Estimates for ideal, clean interfaces

ML-predicted r²SCAN+rVV10 predicts that hexagonal Nb3S4(11-20) covered by tetragonal niobium arsenide (001) has a separation work of 2.8 J/m^2.
ML-predicted r²SCAN+rVV10 gives hexagonal molybdenum disulfide (0001) covered by tetragonal thorium oxysulfide (001) a separation work of 0.3 J/m^2.
ML-predicted r²SCAN+rVV10 gives titanium nitride (001) deposited on lithium phosphate (110) (remark: this method failed a lab check: a work of adhesion's change between two substrates) an ideal work of separation (W_sep) of 0.8 J/m^2.
ML-predicted r²SCAN+rVV10 gives Cmcm ScSi(001) on Pnma Ru4Si3(001) a separation work of 3.16 J/m^2.
ML-predicted r²SCAN+rVV10 gives rhombohedral gallium oxide (10-11) covered by hexagonal aluminum diboride (0001) (remark: this method failed a lab check: work of separation) a separation work of 2.56 J/m^2.
ML-predicted r²SCAN+rVV10 gives B2 PrMg(100) covered by cubic BaMoO3(110) a separation work of 2.46 J/m^2.
ML-predicted r²SCAN+rVV10 gives antiperovskite Ti3AlC(111) covered by kagome CoSn(0001) a separation work of 4.55 J/m^2.
ML-predicted r²SCAN+rVV10 predicts that tin(100) deposited on nickel germanide (210) (remark: this method has passed no lab check, and failed one on pairs that react) has an ideal work of separation (W_sep) of 1.75 J/m^2.
ML-predicted r²SCAN+rVV10 gives cubic gallium antimonide (100) covered by cubic lead titanate (100) a separation work of 0.99 J/m^2.
ML-predicted r²SCAN+rVV10 gives nickel monoaluminide (110) deposited on lanthanum indate (100) (remark: this method failed a lab check: a work of adhesion's change between two substrates) an ideal work of separation (W_sep) of 1.67 J/m^2.
ML-predicted r²SCAN+rVV10 predicts that P42/mnm MoO2(100) on Fm-3m SrS(100) (remark: this method failed a lab check: work of separation) has a separation work of 0.61 J/m^2.
ML-predicted r²SCAN+rVV10 predicts that orthorhombic germanium selenide (100) covered by monoclinic Nb2Se3(10-1) (remark: this method failed a lab check: work of separation) has a separation work of 0.35 J/m^2.
ML-predicted r²SCAN+rVV10 predicts that tetragonal tantalum arsenide (001) covered by tetragonal Zr9S2(001) has a separation work of 4.49 J/m^2.
ML-predicted r²SCAN+rVV10 predicts that L12 CuAu3(100) covered by perovskite Ti3AlN(110) has a separation work of 3.99 J/m^2.
ML-predicted r²SCAN+rVV10 predicts that post-perovskite CaPtO3(010) covered by tetragonal Cs2HgO2(110) has a separation work of 1.42 J/m^2.
ML-predicted r²SCAN+rVV10 predicts that Fm-3m InTe(100) on R-3m Bi4Se3(0001) has a separation work of 0.38 J/m^2.